Estimates for ideal, clean interfaces

estimated r2SCAN+rVV10 gives the interface between AgMg(110) and bixbyite-type Y₂O₃(110) (remark: this method failed a lab check: a work of adhesion's change between two substrates) a W_sep of 1.41 J m⁻².
estimated r2SCAN+rVV10 predicts that Ta(110)/Nb₂Se(001) has a W_sep of 3.01 J m⁻².